Surrogate-model predictions

formula & theory & remark & work of separation [J/m²] \\
\hline
Au(110)/Cs(110) junction & ML-estimated r2SCAN+rVV10 & - & 1.21 \\
SrWO$_4$(112)/RbDyO$_2$(10-14) junction & ML-estimated r2SCAN+rVV10 & - & 0.84 \\
CsPbF$_3$(100)/InOF(011) junction & ML-estimated r2SCAN+rVV10 & - & 0.97 \\
SrZnF$_4$(101)/Rb$_2$PbCl$_6$(100) junction & ML-estimated r2SCAN+rVV10 & - & 0.36 \\
NiGe(011)/SmSF(001) junction & ML-estimated r2SCAN+rVV10 & this method failed a lab check: work of separation & 0.87 \\
TiW(100) [bcc (100)]/CoAl(110) junction & ML-estimated r2SCAN+rVV10 & - & 3.87 \\
SrTl(110)/NbIr$_3$(110) junction & ML-estimated r2SCAN+rVV10 & - & 3.45 \\
P63/mcm Sc5Ge3(0001) on Fm-3m PtIn2(111) & ML-estimated r2SCAN+rVV10 & - & 2.73 \\